Estimated by a model fitted to DFT

| compound | theory | remark | work of separation [J m-2] |
|---|---|---|---|
| Cu15Si4(110)/RuGe(110) interface | ML-predicted r2SCAN+rVV10 | this method failed a lab check: work of separation | 2.83 |
| HoHg(111)/DyH2(110) interface | ML-predicted r2SCAN+rVV10 | - | 1.69 |